triclinic LiBi$_2$I$_6$ (lithium bismuth iodide) (P$\bar{1}$, No. 2) by ML-HSE → predicted E$_{gap}$ 2.04 eV
Fd-3m Si(111) on C2/c SrAl4O7(100) by ML-r2SCAN+rVV10 (remark: this method failed a lab check) → work of separation W$_{sep}$ 1.39 J/m²
InPO$_4$(011) covered by Mg$_2$Si(111) by ML-r2SCAN+rVV10 with HSE06 band edges → valence band lineup (Mg$_2$Si measured from InPO$_4$) 3.39 eV
cubic Nb (Im$\bar{3}$m, No. 229), dilute-limit Y incorporation by ML-r²SCAN → solution energy E$_{sol}$ (elemental solute reference) 1.49 eV